{"formula": "Ti₁₂Fe₂CuSiIr₄", "sg": "P-3m1", "xc": "ML-r2SCAN meta-GGA", "shear modulus [GPa]": 72}
{"formula": "TmAs (thulium monoarsenide)", "sg": "C2", "xc": "ML-r2SCAN+rVV10", "shear modulus [GPa]": 59}
{"formula": "WCaSrBaO₆", "sg": "P-1", "xc": "ML-r2SCAN meta-GGA", "shear modulus [GPa]": 60}
{"formula": "InBiSr₂S₅", "sg": "Cmc2₁", "xc": "ML-r2SCAN+rVV10", "shear modulus [GPa]": 25.5}
{"formula": "VHf₂FeO₆", "sg": "C2/c", "xc": "ML-r2SCAN+U", "shear modulus [GPa]": 60}
{"formula": "Sn₂MoTi₃", "sg": "P-3m1", "xc": "ML-r2SCAN meta-GGA", "shear modulus [GPa]": 56}
{"formula": "Zr₃N₄ (trizirconium tetranitride)", "sg": "P2₁/m", "xc": "ML-r2SCAN meta-GGA", "shear modulus [GPa]": 102}
{"formula": "CuIn₂Cr₂CaO₈", "sg": "P2₁/m", "xc": "ML-r2SCAN+U", "shear modulus [GPa]": 76}